{"formula": "BiRu2O7", "sg": "I212121", "xc": "ML-r2SCAN meta-GGA", "formation energy [eV per atom]": -0.98}
{"formula": "Fe5Si4", "sg": "Cmce", "xc": "ML-r2SCAN meta-GGA", "formation energy [eV per atom]": -0.18}
{"formula": "Mn(SO4)(OH)·2H2O", "sg": "P21/c", "xc": "ML-r²SCAN+U+rVV10", "formation energy [eV per atom]": -1.42}
{"formula": "Mo2YLaN6", "sg": "C2/c", "xc": "ML-r2SCAN meta-GGA", "formation energy [eV per atom]": -1.10}
{"formula": "Fe3Ca4Sr2Sb3O18", "sg": "P1", "xc": "ML-r²SCAN+U", "formation energy [eV per atom]": -2.45}
{"formula": "Ga4CoTbGe", "sg": "P4/mmm", "xc": "ML-r2SCAN meta-GGA", "formation energy [eV per atom]": -0.42}
{"formula": "PdMnLi4O6", "sg": "C2", "xc": "ML-r2SCAN meta-GGA", "formation energy [eV per atom]": -1.85}
{"formula": "Sn2AlGaSr3", "sg": "Imm2", "xc": "ML-r2SCAN meta-GGA", "formation energy [eV per atom]": -0.66}
{"formula": "MgHgAs4", "sg": "P4_2/nmc", "xc": "ML-r2SCAN meta-GGA", "formation energy [eV per atom]": -0.14}
{"formula": "Ba3OS2", "sg": "P-3m1", "xc": "ML-r2SCAN meta-GGA", "formation energy [eV per atom]": -2.48}
{"formula": "Sc2RbCsF8", "sg": "Pc", "xc": "ML-r²SCAN+U+rVV10", "formation energy [eV per atom]": -3.84}
{"formula": "AlAg2Ba4", "sg": "Imm2", "xc": "ML-r2SCAN meta-GGA", "formation energy [eV per atom]": -0.16}